Approximate values from a learned model for possibly hypothetical materials (not first-principles results).

Crystal	Symmetry	System	Method	Remark	(+/0) defect level above the top of the valence band [eV]
Mg6TeS5	C2/m	Te vacancy	ML-r2SCAN with HSE06 band edges	further charges may be stable	2.1
PbMgN₂	Pna2₁	Nᵢ	ML-HSE	further charges may be stable	1.4
Cd₂HgO₃	R3̄m	Pt_O	ML-r2SCAN with HSE06 band edges	further charges may be stable	1.1
MgCa₃O₄	Cmmm	Al_Mg	ML-DD-RSH-CAM	further charges may be stable	6.4